Estimates, from a fitted model

For each compound: ML-estimated Poisson's ratio; ML-estimated temperature of fusion [K]; ML-estimated mean atomic volume [Å³]
Ti<sub>2.7</sub>Al<sub>1.1</sub>Cu<sub>0.3</sub>C<sub>1.8</sub>, 0.20 2182 12.73
TaGe<sub>0.147</sub>C<sub>0.833</sub>, 0.26 3095 11.91
DyAs2ClO6, 0.29 1293 15.07
Zr<sub>0.4</sub>Re<sub>0.6</sub>Cl<sub>2.87</sub>, 0.26 637 27.1
Ba<sub>9</sub>Ge<sub>2</sub>H<sub>2</sub>Mo<sub>2</sub>O<sub>12</sub>, 0.30 1473 18.53
Ba<sub>2</sub>Co<sub>3</sub>N<sub>3</sub>Ti<sub>2</sub>, 0.28 1721 15.60
Bi0.85N0.15, 0.32 587 30.0
Al<sub>2</sub>CaNd<sub>2</sub>O<sub>7</sub>, 0.24 2049 11.37
CSiZr<sub>2</sub>, 0.23 2475 15.71
NbSiTi, 0.25 2435 15.89
Ni<sub>4</sub>Sb<sub>5.9</sub>Sn<sub>6.1</sub>, 0.28 952 22.6
H<sub>3</sub>C<sub>2</sub>S<sub>2</sub>O<sub>2</sub>, 0.29 328 12.92
B<sub>2</sub>Ir<sub>3</sub>Zn, 0.32 1748 11.63
AlC<sub>2</sub>Nb<sub>3</sub>, 0.22 2463 13.29
FeGe<sub>2</sub>Te<sub>2</sub>, 0.23 930 22.3
Mg<sub>4</sub>Ca<sub>1.2</sub>B<sub>4.8</sub>O<sub>13</sub>, 0.29 1520 9.94
Rb3P, 0.32 873 40.6
DyGa<sub>1.7</sub>Au<sub>0.3</sub>, 0.24 1605 20.2
MgB<sub>1.87</sub>C<sub>0.13</sub>, 0.18 1953 9.65
Sm<sub>2</sub>SrAl<sub>2</sub>O<sub>6.9</sub>Se<sub>0.1</sub>, 0.23 2011 11.73
La<sub>0.3</sub>Gd<sub>2.7</sub>SbO<sub>7</sub>, 0.28 2241 13.69
MgO<sub>3</sub>Ti<sub>5</sub>, 0.27 2053 12.25
F2, 0.27 78.0 15.15
AlNi2C, 0.32 1503 10.28